At the ML model of the study of adsorption in HSE06+D4 (starting from r2SCAN+rVV10's structures) level, the (110) surface of Sr3Sn5S12 (Ia-3d) shows an energy change on sulfur adsorption using the HSE06 hybrid functional with Grimme's D4 dispersion of -0.30 eV.
At the ML-r2SCAN with HSE06 band edges level, AuGa2 on F-terminated diamond(111) (remark: this method failed a lab check) shows a ΦBn of 0.74 eV.
According to ML-r2SCAN+rVV10, ZrZnBi2 (Cmc21) has a compression modulus of 73 GPa.
According to ML-r²SCAN, AuFeAg2 (I4/mmm) has a compression modulus of 126 GPa.